Estimates for ideal, clean interfaces

Compound  Theory  Remark  Work of separation [J m-2]
PdGa(100) deposited on LaRu₂(100)  estimated r2SCAN+rVV10  -  2.78
Pb(100) deposited on hexagonal GaN(101̄0)  estimated r2SCAN+rVV10  this method failed a lab check: work of separation  0.95
P63/mmc Pt2B(0001) on Fd-3m LaRu2(110)  estimated r2SCAN+rVV10  -  3.66
LaRh(010) deposited on ZrRh₃(111)  estimated r2SCAN+rVV10  -  2.83
Fm-3m VN(100) on Pbam PbZrO3(011)  estimated r2SCAN+rVV10  this method failed a lab check: work of separation  0.92
cubic GaN(110) deposited on ZnTe(100)  estimated r2SCAN+rVV10  -  1.06
CoAl(110) bonded to C(111) (diamond type)  estimated r2SCAN+rVV10  this method failed its lab check  1.76
BaWO₄(001) deposited on CsCl(110)  estimated r2SCAN+rVV10  -  0.31
Fm-3m Ac(111) on R-3m NaInSe2(11-20)  estimated r2SCAN+rVV10  this method failed a lab check: work of separation  1.92
Sc₂C(0001) deposited on CoAl₂O₄(111)  estimated r2SCAN+rVV10  this method failed a lab check: work of separation  2.74
TiAl(101) bonded to TiSi₂(010) (C54 type)  estimated r2SCAN+rVV10  this method has passed no lab check, and failed one on pairs that react  3.34
Y(0001) bonded to orthorhombic perovskite-structured NaTaO₃(001)  estimated r2SCAN+rVV10  this method failed a lab check: a work of adhesion's change between two substrates  1.92